None of the values below was calculated or measured; each is a machine-learned estimate of what the named method would yield. Some random noise has been added.

Note that the ML-estimated r2SCAN meta-GGA separation energy per unit area (after relaxation, impurity kept on the side that minimizes the energy) for a layer of Ga(010) on a substrate of ZrO2(110) (polar orthorhombic hafnia type) with 10.8 boron atoms per square nanometre sandwiched between them (remark: not checked against measurements) is about 1.1 J m-2.
Next is interstitial silver at the interface of SiGe(100) with an overlayer of IrSi (remark: an idealized interface), where ML-estimated r2SCAN meta-GGA puts the interfacial dopant segregation energy at -1.40 eV.
The ML-estimated HSE06 hybrid DFT number for the binding energy Eb (positive means attraction) for neutral defects of a defect pair of a vanadium substitutional and interstitial silver in diamond cubic elemental silicon (Fd3̄m, No. 227) is 1.0 eV.
ML-estimated r2SCAN meta-GGA puts the work of separation (relaxed separated slabs minus the joined interface, per unit area, with the impurity on its preferred side) for the Sn(100)-on-rock salt-type VC(001) interface carrying an amount of chlorine equivalent to 0.38 ML (remark: not checked against measurements) at 0.2 J m-2.
ML-estimated r2SCAN meta-GGA predicts the work of separation (relaxed separated slabs minus the joined interface, per unit area, with the impurity on its preferred side) for the Fe(110)/bixbyite-type Sc2O3(110) interface after the addition of 4.4e14 carbon atoms per square centimetre (remark: not checked against measurements) to be 1.4 J m-2.
ML-estimated r2SCAN meta-GGA predicts the interfacial segregation energy for the F_i defect at the Ge(100) face beneath a layer of PdSi (remark: an idealized interface) to be about -0.6 eV.
The interfacial segregation energy (energy at the preferred interface site, taking the semiconductor interior as zero) that ML-estimated r2SCAN meta-GGA assigns to one nitrogen atom in an interstitial position placed at the ScB2-on-Ge(100) interface (remark: an idealized interface) is about -4.1 eV.
If you need the total binding energy (energy released on assembling the neutral cluster from isolated neutral defects) for the GaMg3V cluster in diamond-cubic Ge (Fd-3m), ML-estimated HSE06 hybrid DFT gives 4.0 eV.
The trapping energy (energy released when the neutral cluster binds one more neutral interstitial) obtained with ML-estimated HSE06 hybrid DFT for an interstitial sulfur atom added to the Te3V cluster in germanium is 1.19 eV.
Question: For a W_i-H_N pair in zincblende boron nitride, what is the binding energy E_b (neutral defects, positive if bound) in ML-estimated HSE06 hybrid DFT? Answer: about 6.8 eV.
